Surrogate-model predictions for possibly hypothetical materials.

Crystal, Symmetry, System, Theory, Surface energy [J/m2]
Ta6Co4SbP, Fmm2, (001) surface, ML-r²SCAN, 2.40
(021) K3Ag2In5 surface, "Ibam, no. 72", -, ML-r²SCAN, 0.40
(201) Ge8OBr3 surface, "C2/m, no. 12", -, ML-r²SCAN, 0.27
BaErAgS3, Cmcm, (101) surface, ML-r²SCAN+rVV10, 0.74